- Ga5Ge28Te19Se48 glass: ML-r²SCAN (remark: a learned potential made the glass) static k value 13